# Approximate values from a learned model for known or invented materials (not first-principles results)

a TaAs(001) [I4$_1$md]/TaRu(101) [P4/mmm] stack, fit 4 was studied in ML-r2SCAN+rVV10 (remark: this method failed a lab check), where its work of separation equals 4.96 J m-2.
Within ML-r2SCAN+rVV10, Fm-3m NdSe(100) on I-42d HgSnAs2(100), fit 2 (remark: this method failed a lab check) is found to have a work of separation of 1.28 J m-2.
Au$_3$Bi$_2$Sc$_6$TbO$_{18}$ (No. 2) was studied in ML-r2SCAN+rVV10, where its effective mass of electrons equals 1.76 m0.
The (110) facet of Mg$_3$PBr$_3$ (No. 214) was studied in ML-r2SCAN+rVV10, where its surface energy σ equals 0.49 J m-2.